Estimates for ideal, clean interfaces

ML-r²SCAN+rVV10 gives Pnma CaTiO3(001) on P21/m HfSe3(001) an interfacial work of separation of 0.37 J/m^2.
ML-r²SCAN+rVV10 gives β-gallia-type gallium oxide (010) covered by beryllium(0001) (remark: this method failed a lab check: a work of adhesion's change between two substrates) an interfacial work of separation of 2.29 J/m^2.
ML-r²SCAN+rVV10 predicts that cubic HfW<sub>2</sub>(100) deposited on cubic silicon(100) (remark: this method failed a lab check: work of separation) has an interfacial work of separation of 4.47 J/m^2.
ML-r²SCAN+rVV10 predicts that orthorhombic Fe<sub>3</sub>Al<sub>2</sub>Si<sub>4</sub>(010) deposited on trigonal barium magnesium niobate (11-20) (remark: this method failed a lab check: work of separation) has an interfacial work of separation of 1.87 J/m^2.